These calculated values have been blurred a little, so none is exact.

The approximate hybrid DFT (HSE06) value of the ΔE_m for 3D migration for V_Si-mediated Bi_Si diffusion in 3C-SiC (F-43m, cubic, q = 0, unpaired electrons: 1) (remark: The lowest form's or the saddle's largest moves, in the smaller cell and then in HSE06, add up to over 0.8 Å, so HSE06's value is less sure) is about 6.01 eV.
Approximate hybrid DFT (HSE06) puts the substitutional impurity energy on the germanium site in the second atomic plane of Si0.5Ge0.5, referenced to the principal interface site for Al in place of Ge or Si at the interface of Si0.5Ge0.5 on Si(110) (1.19×10¹⁴ per cm²) (remark: the alloy is an ordered stand-in) at 0.01 eV.
Going by approximate DFT (r2SCAN), the E_m in the (2 0 -1) plane (upper bound) for nickel diffusing interstitially in θ-Al2O3 (C2/m, monoclinic, q = 0) should be about 2.2 eV.
Next is the 2D heterostructure BN/CH (remark: this method failed a lab check: barrier for holes), where approximate r²SCAN+rVV10 with HSE06 band edges puts the VBM of CH relative to BN at 1.6 eV.
Checked the approximate HSE06+SOC VBM of In0.6875Ga0.3125P relative to In0.125Ga0.875P for In0.6875Ga0.3125P/In0.125Ga0.875P on GaAs0.5P0.5(001) and got about 0.1 eV.
For a vacancy–fluorine defect pair (V_Si–F_i) in 4H-SiC (P6_3mc, hexagonal) (remark: v_Si–F_i can rearrange into a lower defect; v_Si can rearrange into a lower defect), the binding energy (> 0 is attractive) for V_Si′′ + F_i′ -> (V_Si-F_i)′′′ at the approximate hybrid DFT (HSE06) level of theory is 1.6 eV.
Checked the approximate hybrid DFT (HSE06) energy at the top of the highest solute-atom jump for V_In-mediated B_In diffusion in bixbyite In2O3 (Ia-3, cubic, q = -3) and got 2.35 eV.
If you need the electron injection barrier for the GaAs(100)/ScGa2 interface (remark: this method failed its lab check), approximate r²SCAN with HSE06 band edges gives 0.7 eV.
The value we adopt for the approximate DFT (r2SCAN) (1 0 0) in-plane migration barrier of aluminum diffusing interstitially in monoclinic ZrO2 (P2_1/c, monoclinic, q = +3) is about 2.3 eV.
In the case of a Σ3(112) grain boundary in W with Si for its roomy atom, the grain boundary segregation energy per defect from approximate r²SCAN (VASP, on a learned potential's structure, cutoff ev: 450, mesh ang: 32, semicore: True) is -0.47 eV.
Approximate hybrid DFT (HSE06) puts the change in band lineup (Al0.25Ga0.75N minus GaN) for substitutional Te on the N site at the Al0.25Ga0.75N/GaN(0001) interface (2.85 × 10¹⁴ atoms per square centimeter) at about 0.1 eV.
